About these data: all values are estimated by a machine-learned model of the named method and are neither calculated nor measured. Some random noise has been added.

The ML-estimated r2SCAN functional places the interfacial dopant segregation energy for N occupying one Si site at the interface of WSi2 on Si(001) (remark: an idealized interface) at -1.46 eV.
ML-estimated r2SCAN bulk-to-interface transfer energy (dopant energy at the best interface site minus that in the semiconductor) for the V2H/Si(001) heterointerface hosting In at a site normally held by Si (remark: an idealized interface): -1.8 eV.
Modelling Sb occupying one Si site at the plane of contact between RhGe and Si(001) (remark: an idealized interface) with ML-estimated r2SCAN, one finds that the segregation energy (energy change on moving the dopant from inside the semiconductor to its most stable interface site) is -0.6 eV.
For In on a host lattice site where CuGa2 meets Si(111) (remark: an idealized interface), the best-site segregation energy at the ML-estimated r2SCAN level of theory is -0.4 eV.
The ML-estimated r2SCAN value of the interface segregation energy (referenced to the dopant inside the semiconductor, negative if the best interface site attracts it) for interstitial Zr at an interface site in the Hf3Ge2 (U3Si2 type)/Ge(110) stack (remark: an idealized interface) is -3.38 eV.
The ML-estimated r2SCAN functional places the best-site segregation energy for the Ga-on-Ge substitution at the interface that Ge(111) forms with Be (hcp) (remark: an idealized interface) at about 0.4 eV.
If ML-estimated r2SCAN is used for one Mg atom in place of a host Si atom at the junction of Y2Au and Si(110) (remark: an idealized interface), the resulting segregation energy per atom (most stable interface position minus a position inside the semiconductor) is -2.4 eV.
Next is substitutional Sb on the Si site at the interface between Mg and SiGe(110) (remark: an idealized interface), where ML-estimated r2SCAN puts the bulk-to-interface segregation energy at -1.1 eV.
We report the ML-estimated r2SCAN interface segregation energy (referenced to the dopant inside the semiconductor, negative if the best interface site attracts it) for a single Pt interstitial where Nb5Si3 meets Ge(111) (remark: an idealized interface) as -2.1 eV.
At the ML-estimated r2SCAN level, the dopant segregation energy (positive if the dopant prefers the semiconductor interior to every interface site) for interstitial Au located at the Si(110)/La2Ni3 boundary (remark: an idealized interface) is -3.6 eV.
Estimated interface segregation energy (lowest-energy interface site minus semiconductor bulk site) for substitutional P on the Si site at the interface that Si(111) forms with Nb3In (remark: an idealized interface) (ML-estimated r2SCAN): -0.6 eV.
Here the interfacial dopant segregation energy for the Pd_i defect at the Si(110) face beneath a layer of VN (remark: an idealized interface) is given by ML-estimated r2SCAN as -0.5 eV.
Q: What is the ML-estimated r2SCAN bulk-to-interface segregation energy for the VSi2/Si(110) heterointerface hosting C on a host lattice site (remark: an idealized interface)? A: -1.3 eV.
